Tl(0001) coating on Hf-terminated SrHfO3(101) by ML-r2SCAN+rVV10 with HSE06 band edges -> Schottky barrier Φ_n 2.36 eV
Au3Y (space group Cmcm) by ML-DFT (r2SCAN) -> compression modulus 113 GPa
two-layer Nb2AgTe4 by ML-r2SCAN+rVV10 (remark: this method failed a lab check) -> separation work 0.449 J/m^2
(0001)-oriented RuMgBiO6 surface (space group P-31c), from the bulk band edges by ML-hybrid DFT (HSE06) -> E_vac − E_VBM 8.47 eV
amorphous silicon lanthanum titanium oxide (La/(Si+La+Ti) = 0.47, Ti/(Si+La+Ti) = 0.06) by ML-DFT (r2SCAN) (remark: a learned potential made the glass) -> formation energy E_f -3.36 eV atom⁻¹
Mo3TeS5 (space group Cmc21), interstitial P by an ML model of the study of a defect (r2SCAN+rVV10, against HSE06's band edges) (remark: further charges may be stable) -> mid-gap defect formation energy in the most favourable chemical-potential limit 3.08 eV
Ba3ThZr15Co9Os2 (space group P4mm) by ML-DFT (r2SCAN) -> elastic shear modulus 34.1 GPa
LuTlTe2 (space group R-3m), substitutional Br on the Te site by ML-hybrid DFT (HSE06) (remark: further charges may be stable) -> trap level E_t − E_v (+1/0) 0.91 eV